Estimates from a network trained on simulations for materials that may not exist (not calculations)

Calculations on NiAl (110)/LaInO3 (100) with ML-r2SCAN+rVV10 (remark: this method failed a lab check) yield a work of separation of 1.80 J/m².